Hf₂₁.₄Ga₁₄.₃O₆₄.₃ glass; ML-r2SCAN with HSE06's shift (remark: a learned potential made the glass; this method failed a lab check); estimated Tauc gap 5.08 eV
(130)-oriented ordered Cd₀.₅Mg₀.₅S surface [Pmc2₁, No. 26]; ML-r²SCAN; surface energy 0.54 J/m2
Al(111) on C(111) (diamond structure); ML-r2SCAN+rVV10 with HSE06 band edges; electron barrier 3.90 eV
LaH₂Br [R3̄m, No. 166]; ML-r2SCAN+rVV10; hole mass 0.66 m_e
ZnTe/In₀.₀₆₂₅Ga₀.₉₃₇₅As₀.₅Sb₀.₅ grown on InAs₀.₆₂₅Sb₀.₃₇₅(001); ML-HSE06 + spin-orbit coupling (remark: this method failed a lab check); hole barrier from the first layer into the second -0.58 eV
R3̄m PtCoO₂(011̄2)/Fm3̄m TiN(100) interface, fit 2; ML-r2SCAN+rVV10 (remark: this method failed a lab check); work of separation 2.08 J/m²
Sn₂AlY₂ [P3̄1m, No. 162]; ML-r²SCAN; formation energy -0.64 eV/atom
germanium-tellurium-selenium glass (34 at.% Ge, 35 at.% Te and 31 at.% Se); ML-r2SCAN+rVV10 (remark: a learned potential made the glass); density 4.93 g/cm³
β-Al₀.₅In₀.₂₅Ga₁.₂₅O₃/β-ScInO₃ grown on β-AlGaO₃(2̄01); an ML model of a dielectric-dependent hybrid + spin-orbit coupling (remark: this method failed a lab check); electron barrier from the first layer into the second 0.18 eV
CuAg5 [Cm]; ML-r²SCAN; plasma frequency 8.42 eV
W₂HgSmO₈ [P2₁/c, No. 14]; ML-r2SCAN+rVV10; bulk modulus 66 GPa
F4̄3m BAs(111)B deposited on R3m MoS₂(0001); ML-r2SCAN+rVV10 with HSE06 band edges; valence offset (film less substrate) 0.49 eV
monolayer WS₂ on a NiTe₂ electrode; ML-r2SCAN+rVV10; unrelaxed work of separation 0.29 J/m²
Zn₆Pt₂Ba [P3̄1m, No. 162]; ML-HSE; estimated band gap 0.00 eV
MnFe3Co5Sn7 [P1], (001) surface; ML-r²SCAN; work function 4.49 eV
In₀.₀₆₂₅Al₀.₁₂₅Ga₀.₈₁₂₅As/Al₀.₆₈₇₅Ga₀.₃₁₂₅P₀.₂₅Sb₀.₇₅ grown on GaSb(110); ML-HSE06 + spin-orbit coupling (remark: this method failed a lab check); electron barrier from the first layer into the second 1.15 eV
TlOsLa₄ [F4̄3m, No. 216]; ML-r²SCAN; shear modulus 18.7 GPa
Cu₅Cr₂Ti₄Zr₃Si₃Ge₃ [Pmn2₁, No. 31]; ML-r²SCAN; bulk modulus 140 GPa
Ir [Fm3̄m, No. 225], dilute Ba impurity; ML-r²SCAN; heat of solution from its element 5.51 eV
Ta₃TiC₂ [P2₁/c, No. 14]; ML-r²SCAN; plasma frequency 3.19 eV
ThZr6Fe7In3PbBi3 [R3]; ML-r²SCAN; estimated band gap 0.04 eV
(114̄)-oriented ordered LiZn₀.₂₅Cd₀.₇₅PS₄ surface [P2₁/m, No. 11]; ML-RPBE; adsorption energy of O by RPBE 1.53 eV
Ti₂MnCaO₆ [C2/c, No. 15]; ML-HSE; electronic permittivity 3.80
(110)-oriented Ru₂LaSb surface [Fm3̄m, No. 225]; ML-r2SCAN+rVV10; work function 3.14 eV